Predictions of a model fitted to DFT for real and hypothetical materials.

We ran ML-r2SCAN on Cr/In site exchange in In₆Cr₆Sc (Amm2) (charge: 0) and found that its swap energy ΔE_swap for two nearby atoms is 1.0 eV. When Rb/Na site exchange in NaRbTe₅ (Cm) (charge: 0) is calculated with ML-r2SCAN+rVV10, the swap energy ΔE_swap for two nearby atoms is 0.1 eV. When Mg/S site exchange in PdMg₁₅S₁₆ (Im-3m) (charge: 0) is calculated with ML-r2SCAN+rVV10, the swap energy ΔE_swap for two nearby atoms is 7.2 eV. We ran ML-r2SCAN on Cu/Au site exchange in AuCuTe₂ (P2₁/m) (charge: 0) and found that its swap energy ΔE_swap for two nearby atoms is 0.2 eV. We ran ML-r2SCAN+rVV10 on S/As site exchange in As₄Te₃S₃ (Cm) (charge: 0) and found that its swap energy ΔE_swap for two nearby atoms is 1.4 eV. We ran ML-r2SCAN on As/Lu site exchange in In₄Lu₆As (Cmcm) (charge: 0) and found that its swap energy ΔE_swap for two nearby atoms is 4.0 eV. We ran ML-r2SCAN on Na/Zn site exchange in ZnNaF₃ (R-3) (charge: 0) and found that its swap energy ΔE_swap for two nearby atoms is 0.8 eV. When Fe and Al on each other's sites in Fe2Al9 (P21/c) (charge: 0) is calculated with ML-r2SCAN, the swap energy ΔE_swap for two nearby atoms is 1.3 eV. When Ge/Zr site exchange in ZrGe₂ (Cmcm) (charge: 0) is calculated with ML-r2SCAN, the swap energy ΔE_swap for two nearby atoms is 3.4 eV. When O and F on each other's sites in (O2)NbF6 (Immm) (charge: 0) is calculated with ML-r2SCAN, the swap energy ΔE_swap for two nearby atoms is 1.4 eV. When Mg/Sn site exchange in SnMgAs₂ (I-42d) (charge: 0) is calculated with ML-r2SCAN, the swap energy ΔE_swap for two nearby atoms is 1.0 eV. We ran ML-r2SCAN on Cu and Zn on each other's sites in CuAuZn2 (I4/mmm) (charge: 0) and found that its swap energy ΔE_swap for two nearby atoms is 0.1 eV. When Sr and Ti on each other's sites in SrTiO3 (Pnma) (charge: 0) is calculated with ML-r2SCAN, the swap energy ΔE_swap for two nearby atoms is 5.7 eV. We ran ML-r2SCAN on P/Ti site exchange in Ti₇PN₈ (Fm-3m) (charge: 0) and found that its swap energy ΔE_swap for two nearby atoms is 2.4 eV. We ran ML-r2SCAN on Ga/P site exchange in GaPO₄ (P3₁21) (charge: 0) and found that its swap energy ΔE_swap for two nearby atoms is 2.8 eV. We ran ML-r2SCAN+rVV10 on Mg and Zr on each other's sites in (H3O)2MgZr2(AsO4)6·2H2O (P1) (charge: 0) and found that its swap energy ΔE_swap for two nearby atoms is 0.6 eV. We ran ML-r2SCAN on Si and Mo on each other's sites in Mo4SiC2 (Cmcm) (charge: 0) and found that its swap energy ΔE_swap for two nearby atoms is 3.3 eV. We ran ML-r2SCAN on Cs/S site exchange in CsNbO₉S₂ (Pnma) (charge: 0) and found that its swap energy ΔE_swap for two nearby atoms is 6.0 eV. When Ir and B on each other's sites in CaSnB2Ir2 (Cmcm) (charge: 0) is calculated with ML-r2SCAN, the swap energy ΔE_swap for two nearby atoms is 2.3 eV. When Ru/Rh site exchange in Rh₃Ru₂ (P-3m1) (charge: 0) is calculated with ML-r2SCAN, the swap energy ΔE_swap for two nearby atoms is 0.0 eV. We ran ML-r2SCAN on B/Ta site exchange in Ta₂GeB₃ (Cmcm) (charge: 0) and found that its swap energy ΔE_swap for two nearby atoms is 7.0 eV. When Cs/Re site exchange in Au₂ReK₂CsF₁₄ (P2₁) (charge: 0) is calculated with ML-r2SCAN, the swap energy ΔE_swap for two nearby atoms is 5.0 eV. When Lu/Pt site exchange in PtLu₂Ge (P2₁/m) (charge: 0) is calculated with ML-r2SCAN, the swap energy ΔE_swap for two nearby atoms is 4.7 eV. We ran ML-r2SCAN on Dy/V site exchange in pyrochlore V₂Dy₂O₇ (charge: 0) and found that its swap energy ΔE_swap for two nearby atoms is 2.2 eV. We ran ML-r2SCAN on Sr/Ge site exchange in AlSr₂Ge₃ (P3m1) (charge: 0) and found that its swap energy ΔE_swap for two nearby atoms is 3.3 eV. We ran ML-r2SCAN on Ca/Zn site exchange in Zn₃CaO₄ (Pmn2₁) (charge: 0) and found that its swap energy ΔE_swap for two nearby atoms is 0.2 eV. We ran ML-r2SCAN on Sn/Ag site exchange in Sn₂AgSr₂ (C2/m) (charge: 0) and found that its swap energy ΔE_swap for two nearby atoms is 0.6 eV. We ran ML-r2SCAN on Ge/Se site exchange in Ge₂Se (C2/m) (charge: 0) and found that its swap energy ΔE_swap for two nearby atoms is 1.2 eV. We ran ML-r2SCAN on Sc and Ir on each other's sites in IrSc (Pnma) (charge: 0) and found that its swap energy ΔE_swap for two nearby atoms is 3.2 eV. When Br/Na site exchange in antiperovskite Na₃OBr (charge: 0) is calculated with ML-r2SCAN, the swap energy ΔE_swap for two nearby atoms is 4.1 eV. When Mn/Fe site exchange in Fe₅MnB₃ (Fmmm) (charge: 0) is calculated with ML-r2SCAN, the swap energy ΔE_swap for two nearby atoms is 0.0 eV. When Au/Sb site exchange in Sb₂Pt₃Au₃ (P6₃/m) (charge: 0) is calculated with ML-r2SCAN, the swap energy ΔE_swap for two nearby atoms is 0.6 eV.